Estimated by a model fitted to DFT

## NbTe2(10-1) [C2/m]/ZrB12(100) [Fm-3m] interface
ML-predicted r2SCAN+rVV10 results
work of separation (WoS): 1.04 J m⁻²

## TaSi2(10-11) [P6422]/BaSi2O5(100) [Pnma] interface
ML-predicted r2SCAN+rVV10 results
remark: this method failed a lab check: work of separation
work of separation (WoS): 0.63 J m⁻²

## Pnma YF3(010) on Fm-3m NaF(100)
ML-predicted r2SCAN+rVV10 results
work of separation (WoS): 0.45 J m⁻²

## Ta2C(0001) [P-3m1]/LaH2(111) [Fm-3m] interface
ML-predicted r2SCAN+rVV10 results
work of separation (WoS): 2.37 J m⁻²